To the reader: each result here is what a machine-learned model estimates the named functional would give, not a calculation or measurement. Some random noise has been added.

Note on Sb on O's site next to interstitial Co in theta-Al2O3 (C2/m): binding energy (positive if they attract) (between neutral defects) with estimated HSE is about 4.4 eV.
The table lists the estimated HSE binding energy (positive if they attract) (between neutral defects) for the Mo–Sn complex (Mo_Al–Sn_Al) in wurtzite AlN as -0.10 eV.
Our estimated HSE estimate of the binding energy (positive if they attract) (between neutral defects) for a W–Cl defect pair (W_i–Cl_O) in monoclinic ZrO2 is -0.9 eV.
Method: estimated r²SCAN; property: bulk-to-interface transfer energy (dopant energy at the best interface site minus that in the semiconductor); structure: In on a host lattice site at the junction of Ca (fcc) and Si(001) (remark: an idealized interface); value: -1.86 eV.
Estimated r²SCAN | the Cl_i defect at an interface site in the amorphous Lu0.8Ti0.2O1.6/Si(001) stack (remark: an idealized interface; a learned potential made the glass) | interface segregation energy | about -3.90 eV
Checked the estimated r²SCAN segregation energy per dopant atom for B on a host lattice site in the interfacial region of WNi4/Si(111) (remark: an idealized interface) and got about -0.6 eV.
The interfacial work of separation (both surfaces relaxed, impurity retained by the one that binds it more strongly) that estimated r²SCAN assigns to HfO2(101) (tetragonal zirconia structure) coated with In(101), with 6.2 S atoms per square nanometre at the boundary (remark: not checked against measurements) is about 0.4 J m⁻².
Based on estimated r²SCAN, the relaxed work of separation for an interface holding Cl at 12.8 atoms per nm² between CoAl(110) and Co-terminated CoSi(111) (FeSi structure) (remark: not checked against measurements) is estimated at 0.78 J m⁻².
If estimated r²SCAN is used for one Se atom in place of a host Si atom placed at the Ti2In5-on-Si(001) interface (remark: an idealized interface), the resulting dopant segregation energy (positive if the dopant prefers the semiconductor interior to every interface site) is -2.20 eV.
Within estimated r²SCAN, the interface segregation energy (referenced to the dopant inside the semiconductor, negative if the best interface site attracts it) for Bi on the Ge sublattice at the plane of contact between Hf5Si3 and Ge(110) (remark: an idealized interface) comes to -1.33 eV.
Turning to a defect pair of an interstitial hafnium atom and palladium incorporated on the indium sublattice in CuAu-type In₀.₅Ga₀.₅As (alloy in an ordered configuration), the estimated HSE binding energy (positive if they attract) (between neutral defects) amounts to about 1.7 eV.
System: Te on As's site next to interstitial Li in cubic BAs (F-43m); functional: estimated HSE; binding energy E_b (positive = bound) for neutral pair from neutral constituents: 0.2 eV.
